Machine-learning estimates, not calculations

Compound	System	Theory	Association energy for neutral defects (> 0 is attractive) [eV]
rock-salt magnesium monoxide	complex of a F interstitial and a Ni interstitial	ML-estimated DFT-HSE06	3.78